Machine-learning estimates for known or invented materials (not first-principles results):

crystal & space group & functional & VBM depth below vacuum [eV] \\
\hline
Rb₂Ag₂TiTe₄(100) & P4₂/mcm, tetragonal & ML-r2SCAN & 4.43 \\
CsNiF₃(211) & Pm-3m, cubic & ML-r2SCAN & 6.08 \\
CdScSbTe(11-20) & R3m, rhombohedral & ML-r2SCAN+rVV10 & 4.83 \\
Na₆Ge₂O₇(20-3) & C2/m, monoclinic & ML-r2SCAN & 4.77 \\